Estimates for ideal, clean interfaces

Fm-3m Ni(111) on P-3m1 MgCl2(0001) was studied in ML-predicted r2SCAN+rVV10 (remark: this method failed a lab check: work of separation), where its work of separation W_sep equals 0.3 J/m^2.